Estimated by a model fitted to DFT

cubic NaF(100)/orthorhombic GeF2(011)
functional: surrogate r²SCAN+rVV10
work of separation: 0.38 J/m²

I4/mcm Ta2Si(211) on Pnnm RuAs2(101)
functional: surrogate r²SCAN+rVV10
remark: this method failed a lab check: work of separation
work of separation: 3.32 J/m²

tetragonal TaO2(110)/trigonal Nd2O2S(0001)
functional: surrogate r²SCAN+rVV10
remark: this method failed a lab check: work of separation
work of separation: 1.32 J/m²

hexagonal Mg(0001)/tetragonal ZrH2(101)
functional: surrogate r²SCAN+rVV10
work of separation: 1.61 J/m²

P63/mmc Hf2S(10-10) on R-3m YOF(0001)
functional: surrogate r²SCAN+rVV10
remark: this method failed a lab check: work of separation
work of separation: 0.75 J/m²

Cu(001)/rock salt-structured SrO(110) interface
functional: surrogate r²SCAN+rVV10
remark: this method failed a lab check: a work of adhesion's change between two substrates
work of separation: 1.38 J/m²

cubic LuMg(110)/tetragonal MgH2(100)
functional: surrogate r²SCAN+rVV10
remark: this method failed a lab check: work of separation
work of separation: 1.71 J/m²

WC-type ZrTe(11-20)/cubic YP(100)
functional: surrogate r²SCAN+rVV10
work of separation: 1.13 J/m²

tetragonal AgGaS2(110)/trigonal Tm2O2S(0001)
functional: surrogate r²SCAN+rVV10
work of separation: 0.65 J/m²

cubic PdCu3(110)/cubic Fe(110)
functional: surrogate r²SCAN+rVV10
work of separation: 3.74 J/m²

fcc Th(100)/cubic V3Sb(111)
functional: surrogate r²SCAN+rVV10
work of separation: 3.13 J/m²

cubic LaS(100)/rock-salt KI(110)
functional: surrogate r²SCAN+rVV10
remark: this method failed a lab check: work of separation
work of separation: 0.39 J/m²